Read every value below as a machine-learned estimate of what the stated method would give, not as a calculation or measurement. Some random noise has been added.

With ML-HSE06, the pair binding strength (energy by which the neutral pair lies below its separate neutral constituents) for B occupying one Si site paired with a single C interstitial at nearest-neighbour distance in SiGe, ordered as zinc blende (the real alloy is random) is 1.75 eV.
Property: work of separation (relaxed, with the impurity staying on whichever surface gives the lower energy); system: the Ir(111)/OsO2(110) (rutile structure) boundary decorated with H at an areal density of 3.3 nm^-2 (remark: not checked against measurements); ML-r2SCAN value: 1.2 J/m².
[ML-HSE06] The defect-pair binding energy (all species neutral, positive for attraction) for Sn on the In sublattice with Mg at a site normally held by In as its nearest neighbour in InGaAs2 (P-4m2) is 0.90 eV.
Q: What is the ML-r2SCAN interfacial dopant segregation energy for one Mg atom in place of a host Si atom at the buried interface of PtGe2-covered Si(001) (remark: an idealized interface)? A: about -3.3 eV.
Modelling a single S interstitial at the Ge(111) face beneath a layer of ZrSi (FeB type) (remark: an idealized interface) with ML-r2SCAN, one finds that the interface segregation energy is about -2.6 eV.
ML-HSE06 puts the binding energy (cost of moving the two defects far apart, all species neutral) for GaN with the P_N substitutional defect sitting right next to an extra Cr atom between lattice sites at about 1.54 eV.
Within the ML-HSE06 approximation, the association energy (energy released on pairing, with all species neutral) for a complex of Se substituting for As and the Cu interstitial at nearest-neighbour separation in zinc-blende AlAs takes the value 0.2 eV.
The predicted pair binding energy (neutral charge states, negative if unbound) for the nearest-neighbour pair of one Al atom in an interstitial position and an interstitial Fe atom in Si3N4, using ML-HSE06, is 1.8 eV.
Estimated best-site segregation energy for a single Nb interstitial at the buried interface of Lu-covered Si(111) (remark: an idealized interface) (ML-r2SCAN): -3.0 eV.
What does ML-r2SCAN give for the interfacial work of separation (both surfaces relaxed, impurity retained by the one that binds it more strongly) of a film of Nb(110) on N-ended ε-Fe2N-type Ta2N(-12-11) with N at an areal density of 7.8 nm^-2 at the interface (remark: not checked against measurements)? about 3.0 J/m².
